Output of a DFT surrogate for known or invented materials (not first-principles results).

[ML-DFT-HSE06] Cs2Tl3V9CoO26 [P-1], (02-3) surface, from the bulk band edges: E_vac − E_VBM = 7.16 eV
[ML-r2SCAN with HSE06 band edges] NdZr6Br3N6O12 [P21/c], O vacancy (remark: further charges may be stable; 4f levels left out): ε(+/0) − E_v = 2.10 eV
[ML-DFT-r2SCAN] H18C17BrN9 [Cm]: average LTC at 300 K excluding isotope scattering, from r2SCAN Boltzmann transport calculations = 1.20 W/(m K)
[ML-DFT-r2SCAN] Ca3PbO [Pm-3m]: B_0 = 57 GPa
[ML-r2SCAN+rVV10 with HSE06 band edges] monolayer BiOI on VTe2 (remark: this method failed a lab check): E_c − E_F at the interface = 0.05 eV
[ML-r2SCAN+U+rVV10 and HSE06] NiNb₂F₁₂ [P1̄, no. 2]: ion-clamped dielectric constant = 2.40
[ML-r2SCAN+rVV10] non-crystalline zinc magnesium indium oxide (Mg/(Zn+Mg+In) = 0.43, In/(Zn+Mg+In) = 0.03) (remark: a learned potential made the glass): density ρ = 4.48 g/cc
[ML-DFT-HSE06] C12HNF10 [C2]: estimated band-gap energy = 3.60 eV
[ML-r2SCAN with hybrid band edges] amorphous Sc0.9Al0.1O1.5 on monolayer MoTe2 (remark: a learned potential made the glass; this method failed a lab check): band offset CBM(Sc₀.₉Al₀.₁O₁.₅) − CBM(MoTe₂) = 2.29 eV
[ML-r2SCAN+rVV10] SrSc₂TiS₆ [C2/m, no. 12]: estimated band-gap energy = 1.22 eV
[ML-r2SCAN+rVV10 with HSE06 band edges] hexagonal MnTe (0001) on top of orthorhombic Na₃AgO₂ (110): band offset VBM(MnTe) − VBM(Na₃AgO₂) = -0.07 eV
[ML-DFT-r2SCAN] YRhZn [P-62m]: electrical resistivity at 300 K = 40.4 μΩ cm
[ML-DFT-HSE06] K₆BeIn₂P [P2₁, no. 4]: estimated band-gap energy = 0.00 eV
[ML-DFT-HSE06] non-crystalline silicon lanthanum aluminum yttrium oxide (La/(Si+La+Al+Y) = 0.27, Al/(Si+La+Al+Y) = 0.15, Y/(Si+La+Al+Y) = 0.13) (remark: a learned potential made the glass): estimated band gap including tail states = 5.72 eV
[ML-DFT-r2SCAN] La₂AlSiRu₄ [P3̄m1, no. 164]: B_0 = 120 GPa
[ML-HSE06+SOC] AlAs0.8125P0.1875/Al0.0625Ga0.9375As0.9375Sb0.0625 on GaAs0.75Sb0.25(001) (remark: this method failed a lab check): band offset VBM(AlAs₀.₈₁₂₅P₀.₁₈₇₅) − VBM(Al₀.₀₆₂₅Ga₀.₉₃₇₅As₀.₉₃₇₅Sb₀.₀₆₂₅) = -0.66 eV
[ML-r2SCAN+rVV10] BSbSe₂S₂ [C2, no. 5], (100) slab, from the bulk band edges: E_vac − E_VBM = 5.77 eV
[ML-r2SCAN+U+rVV10] K2YZrV2Br12 [P2]: effective mass of a hole (m*_h) = 21.6 m0
[ML-DFT-r2SCAN] NaScS₂ [P6₃/mmc, no. 194]: average LTC at 300 K excluding isotope scattering, from r2SCAN Boltzmann transport calculations = 5.3 W/(m K)
[ML-DFT-r2SCAN] K₂Na₃B₃ [Cmce, no. 64], B/Na site exchange, charge: 0: site-exchange energy for two neighboring atoms = 2.43 eV
[ML-r2SCAN+rVV10] amorphous Ag64Ta32Ge4 oxide (remark: a learned potential made the glass): formation energy per atom (E_form) = -1.83 eV per atom
[ML-r2SCAN+rVV10 with HSE06 band edges] Fm-3m CsF(100) on F-43m AlAs(110): band offset VBM(CsF) − VBM(AlAs) = -1.89 eV
[ML-DFT-r2SCAN] Cu₃Ir₄Zn [P4/mmm, no. 123]: shear modulus μ = 91 GPa
[ML-DFT-r2SCAN] largely disordered IrPb deposited on amorphous HfO₂, with 2 O/nm² at the interface (remark: a learned potential made the glass; this method failed a lab check): effective workfunction Φ_eff = 4.71 eV
[ML-DFT-r2SCAN] ordered ZnSiAs₀.₅Sb₁.₅ [C2, no. 5], (001) slab, from the bulk band edges: E_vac − E_VBM = 4.46 eV
[ML-r2SCAN+rVV10] cubic CaS (100) deposited on cubic In₂O₃ (110) (remark: this method failed a lab check): work of interfacial separation = 1.15 J/m2
[ML-r2SCAN+rVV10] Li₂PbPuCl₈ [P6₃/m, no. 176]: m_e* = 19.1 m0
[ML-HSE06, on the structure from r2SCAN+U] Mg₂CoWO₆ [R3, no. 146]: ion-clamped dielectric constant = 4.24
[ML-r2SCAN+rVV10] Cs₂TaCl₆ [Fm3̄m, no. 225]: m_e* = 4.0 m0
[ML-r2SCAN+rVV10] Sr₂InAsSe₅ [Cmc2₁, no. 36]: m_e* = 0.33 m0
[ML-r2SCAN+rVV10 with HSE06 band edges] P63/mmc Ta4AlC3(0001) on I4/mmm Sr2ZnN2(001) (remark: this method failed a lab check): E_c − E_F at the interface = 1.17 eV
[ML-DFT-HSE06] AgGa₂AsSe₂ [I4̄m2, no. 119], strontium-on-silver substitution (remark: further charges may be stable): ε(+/0) − E_v = 0.91 eV